At the ML-r2SCAN+U and HSE06 level, Rb6CrSnO5 (Imm2, No. 44) shows an ε_inf of 3.12.

According to ML-r2SCAN meta-GGA, ScTaO4 (P1, No. 1) has an ε_inf of 4.79.

At the ML-r2SCAN meta-GGA level, Ba2AlPS5 (Pnma, No. 62) shows a high-frequency dielectric constant ε∞ (r2SCAN) of 4.55.

According to ML-r2SCAN meta-GGA, LaSc2N3 (P3, No. 143) has a high-frequency dielectric constant ε∞ (r2SCAN) of 9.2.

At the ML-HSE06 hybrid DFT level, CdHCl (P4/nmm) shows an ε_inf of 3.89.

At the ML-HSE06 hybrid DFT level, AgAlO2 (R-3m, No. 166) shows an ε_inf of 4.90.

At the ML-r2SCAN meta-GGA level, LaYNb2AgO8 (P-1) shows a high-frequency dielectric constant ε∞ (r2SCAN) of 5.66.

At the ML-HSE06, on the structure from r2SCAN+U level, FeTiVO6 (C2/c) shows an optical dielectric constant ε∞ calculated with HSE06 of 6.69.

At the ML-r2SCAN meta-GGA level, wurtz-stannite Li2CdSiS4 shows an ε_inf of 4.36.

According to ML-r2SCAN meta-GGA, Ca3Mg3Te2S12 (C2, No. 5) has an ε_inf of 6.12.

At the ML-HSE06 hybrid DFT level, NaLiS (P63/mmc, No. 194) shows an ε_inf of 3.59.

At the ML-HSE06 hybrid DFT level, GdB2O4(OH) (P21/c, No. 14) shows an ε_inf of 3.14.

At the ML-r2SCAN meta-GGA level, CaTcSiO5 (C2/c) shows an ε_inf of 4.82.

At the ML-r2SCAN meta-GGA level, Zr2TiPtO8 (I-42m, No. 121) shows an ε_inf of 6.57.

At the ML-r2SCAN meta-GGA level, Sr2B2O5 (P21/c) shows an ε_inf of 2.71.

At the ML-HSE06 hybrid DFT level, Sr4InNbO8 (Cmmm, No. 65) shows an ε_inf of 3.73.